ML-r2SCAN+rVV10 with HSE06 band edges predicts that cubic ScPdSb(110) contacted by cubic LaRh2(110) (remark: this method failed a lab check) has a barrier height Φ_Bn of 0.5 eV. ML-r2SCAN+rVV10 with HSE06 band edges gives tetragonal Ba2ZrO4(001) contacted by cubic NiAl(110) (remark: this method failed a lab check) a barrier height Φ_Bn of 1.0 eV.